1. Tl₃Ag₃SeS₂O₁₅ (space group P1̄): ML-HSE06 hybrid DFT high-frequency dielectric constant 3.29
2. Sr2CaWN4 (space group Pmn21): ML-HSE06 hybrid DFT high-frequency dielectric constant 4.44
3. Ga₄AsP₃ (space group Amm2): ML-HSE06, on the structure from B3LYP ε_∞ (HSE06) 9.4
4. YAgHfO₄ (space group Imma): ML-HSE06 hybrid DFT high-frequency dielectric constant 3.93